Sc solute in Cu at 700 K by ML-DFT-r2SCAN => Gibbs energy of GB segregation -0.80 eV
H in Ni at 400 K by ML-DFT-r2SCAN => Gibbs energy of GB segregation -0.32 eV
Re in Al at 800 K by ML-DFT-r2SCAN => Gibbs energy of GB segregation -0.29 eV
Tl solute in Ni at 750 K by ML-DFT-r2SCAN => Gibbs energy of GB segregation -0.97 eV